Neural-network predictions

ML-r2SCAN meta-GGA run on Rb2CdSr2S4 (rubidium cadmium strontium sulfide) (Iba2, orthorhombic), (101) surface plane finished: surface energy = 0.42 J/m2
ML-r2SCAN meta-GGA run on Cs4RbReO6 (cesium rubidium rhenium oxide) (C2/m, monoclinic), (010) surface plane finished: surface energy = 0.29 J/m2
ML-r2SCAN meta-GGA run on ZrCo4Si3 (I4/mmm), (114) surface finished: surface energy = 2.01 J/m2
ML-r2SCAN meta-GGA run on Au2SnGe (gold tin germanide) (Pmmn, orthorhombic), (100) surface plane finished: surface energy = 0.63 J/m2
ML-r2SCAN meta-GGA run on Mg5O8 (magnesium oxide) (C2/m, monoclinic), (100) surface plane finished: surface energy = 0.65 J/m2
ML-r2SCAN meta-GGA run on Cu2Lu2S5 (copper lutetium sulfide) (Pna2_1, orthorhombic), (100) surface plane finished: surface energy = 0.57 J/m2
ML-r2SCAN+U run on Mn2TmNbO6 (manganese thulium niobium oxide) (P2_1, monoclinic), (10-1) surface plane finished: surface energy = 1.22 J/m2
ML-r2SCAN meta-GGA run on CaCoSn3 (I4mm), (110) surface finished: surface energy = 0.77 J/m2
ML-r2SCAN meta-GGA run on SrNb4O11 (P6322), (21-30) surface finished: surface energy = 0.98 J/m2
ML-r2SCAN meta-GGA run on Fe2Ni5Ga (Fmmm), (101) surface finished: surface energy = 2.22 J/m2
ML-r2SCAN meta-GGA run on Ge6B3Mo6P7 (010) surface (Cmmm, orthorhombic) finished: surface energy = 1.06 J/m2
ML-r2SCAN meta-GGA run on ScSi (scandium silicide) (R-3m, rhombohedral), (01-18) surface plane finished: surface energy = 1.21 J/m2
ML-r2SCAN meta-GGA run on intermetallic Ba8Ag3Au2 (201) surface (Cmmm, orthorhombic) finished: surface energy = 0.37 J/m2
ML-r2SCAN meta-GGA run on Cr5Si3 (chromium silicide) (I4/mcm, tetragonal), (001) surface plane finished: surface energy = 1.85 J/m2
ML-r2SCAN+D4 run on AlBN2 (120) surface (Pna2_1, orthorhombic) finished: surface energy = 2.05 J/m2
ML-r2SCAN+rVV10 run on Cr3(PO4)2 (P21/c), (11-1) surface finished: surface energy = 0.84 J/m2
ML-r2SCAN meta-GGA run on CaPdAlP2 (calcium palladium aluminum phosphide) (I-4m2, tetragonal), (100) surface plane finished: surface energy = 0.72 J/m2
ML-r2SCAN meta-GGA run on intermetallic BaPt2Zn4 (201) surface (P4_2/mnm, tetragonal) finished: surface energy = 0.91 J/m2
ML-r2SCAN+rVV10 run on K4Ag3Br10 (potassium silver bromide) (I4/mmm, tetragonal), (001) surface plane finished: surface energy = 0.22 J/m2
ML-r2SCAN meta-GGA run on Au (101) surface (Pmmm, orthorhombic) finished: surface energy = 0.86 J/m2
ML-r2SCAN+rVV10 run on PdZrTe3 (palladium zirconium telluride) (P2_1/m, monoclinic), (10-1) surface plane finished: surface energy = 0.26 J/m2
ML-r2SCAN meta-GGA run on intermetallic La3Mg2Sn (111) surface (Cmmm, orthorhombic) finished: surface energy = 0.87 J/m2
ML-r2SCAN+rVV10 run on Nb2CAs (P63/mmc), (10-12) surface finished: surface energy = 2.34 J/m2
ML-r2SCAN meta-GGA run on Ba2CaMg2As2F4 (103) surface (I4/mmm, tetragonal) finished: surface energy = 0.64 J/m2